Machine-learning estimates for known or invented materials (not first-principles results):

amorphous Si31Sb7Se62 by ML-r2SCAN+D3 (remark: a learned potential made the glass) -> predicted E_g excluding tail states 2.18 eV
ZrSi2 in Fd-3m, Si and Zr on each other's sites, charge: 0 by ML-r²SCAN -> E_f (close antisite pair) 3.80 eV
film of Ti3AlC(100) on SrSi6N8(110) by ML-r2SCAN+rVV10 (remark: this method failed a lab check) -> work of separation W_sep 2.94 J/m²
InAs0.0625P0.9375/In0.5Ga0.5As0.25P0.75 on GaSb(110) by ML-HSE06 + SOC (remark: this method failed a lab check) -> conduction band offset ΔE_c (positive if lower in InAs0.0625P0.9375) -0.11 eV
melt-quenched amorphous Si-Zr-O-N (cation ratio Si:Zr = 93:7, N/(N+O) = 0.3) by ML-r2SCAN with HSE06's shift (remark: a learned potential made the glass; this method failed a lab check) -> predicted Tauc band gap 4.37 eV
melt-quenched amorphous B0.58Ti0.28Hf0.14Ox by ML-r2SCAN with HSE06's shift (remark: a learned potential made the glass; this method failed a lab check) -> predicted Tauc band gap 4.43 eV
bilayer ZrTeSe by ML-r2SCAN+rVV10 (remark: this method failed a lab check) -> ideal work of separation 0.295 J/m²
K2N·5H2O in Cmcm by ML-r²SCAN -> shear modulus of elasticity 10.5 GPa
calcium gadolinium lutetium selenide (CaGdLuSe4) in Fd-3m, No. 227, at 300 K by ML-r2SCAN+rVV10 -> isotopically pure lattice thermal conductivity 3.12 W m⁻¹ K⁻¹
yttrium scandium nickel germanide (Y4Sc2Ni3Ge7) in Im-3m, No. 229 by ML-r²SCAN -> bulk modulus B 101 GPa
Pt3Sn(111) on scandium phosphate (100) (zircon type) by ML-r2SCAN+rVV10 with HSE06 band edges -> n-type barrier height 2.57 eV
cerium(001) on strontium oxide (001) (rock salt type) by ML-r2SCAN+rVV10 with HSE06 band edges -> n-type barrier height 0.67 eV
brownmillerite Sr2ScGaO5(010) surface by an ML model of the study of adsorption in HSE06 (starting from r2SCAN's structures) -> ΔE_H* (HSE06) 0.02 eV
melt-quenched amorphous Nb0.49Ta0.34La0.17Ox by ML-r²SCAN (remark: a learned potential made the glass) -> dielectric constant κ (static) 21.2
yttrium iridium germanide (Y4Ir7Ge6) in Im-3m, No. 229 by ML-r²SCAN -> bulk modulus B 172 GPa
calcium scandium molybdenum oxide (Ca2ScMoO6) in Cm, No. 8 by ML-r2SCAN+U -> effective hole mass 6.6 m₀
calcium palladium oxide (CaPdO3) in C2/m, No. 12, (001) face by ML-r2SCAN+rVV10 -> IP 4.19 eV
Ca4AlFe18OsO30 in Cmmm, No. 65 by ML-r²SCAN -> shear modulus of elasticity 67 GPa
Li2MgAs2 in P4/mbm, (101) surface by ML-r2SCAN+rVV10 -> WF 3.59 eV
La3Nb2N6 in I4/mmm, (103) surface by ML-r²SCAN -> WF 2.73 eV
melt-quenched amorphous Ga–Ge–Te–S (14 at.% Ga, 40 at.% Ge, 7 at.% Te and 39 at.% S) by an ML model of a learned potential -> mass density (ρ) 4.01 g/cm^3
hafnium arsenide (HfAs) in I41md, No. 109, As_i diffusion, path: the easiest by ML-r2SCAN on a learned potential's paths -> migration barrier 0.67 eV
magnesium oxide (100)/Cu2CdSiSe4(010) heterostructure by ML-r2SCAN+rVV10 with HSE06 band edges -> valence band offset ΔE_v (positive if lower in Cu2CdSiSe4) -0.85 eV
cerium tantalate (CeTaO4) in P-1, No. 2 by ML-r²SCAN -> static ε_r 26.0